Q: What does ML-DFT-r2SCAN give for monoclinic Pd8Pt2S (C2/m)?
A: The absorption cross section per unit volume of a small sphere in water from 700 to 1350 nm is 3.2 μm²/μm³.

Task: estimate the ML-r²SCAN+rVV10 shifted to the HSE06 gap result for Ba2YAlS5 (Cmc21).
Answer: threshold energy for direct absorption of 1 per micrometer 3.4 eV

Task: estimate the ML-r²SCAN + spin-orbit coupling result for triclinic Sr4Hf3SnO12 (P-1).
Answer: spin-orbit-induced spin splitting in the valence band 0.0 meV

Task: estimate the ML-DFT-r2SCAN result for Nd2Rh3Si (R-3m).
Answer: imaginary part of the dielectric constant due to interband transitions at 5 eV 9

Task: estimate the ML-DFT-r2SCAN result for monoclinic Zr4ScNiP8 (P2/m).
Answer: Im(ε) at 633 nm 20

Q: What does ML-DFT-r2SCAN give for orthorhombic LuZn2GaFe2O8 (Cmcm)?
A: The ionic dielectric constant is 11.

Q: What does ML-r²SCAN+U give for triclinic Nd8Y7OsO24 (P-1) (remark: 4f moments left out)?
A: The energy of the lowest non-ferromagnetic order relative to the ferromagnetic state is -1 meV per magnetic atom.

Task: estimate the ML-DFT-r2SCAN result for Ho2MnSn2 (C2/m).
Answer: theoretical density 8.4 g/cm^3

Task: estimate the ML-DFT-r2SCAN result for Cu2ZnSiSe2S2 (C2).
Answer: wavenumber ν̃ of the most intense IR line 461 1/cm

Task: estimate the ML-r²SCAN+U result for CuMoO4 (P21).
Answer: net magnetization 0.00 Bohr magnetons per atom

Q: What does ML-DFT-r2SCAN give for trigonal CaCoRuGe2 (P-3m1)?
A: The elastic modulus c11 is 200 GPa.

Task: estimate the ML-DFT-r2SCAN result for orthorhombic Ca2Ir3As5 (Ibam).
Answer: density of states at the Fermi level 0.32 per eV per atom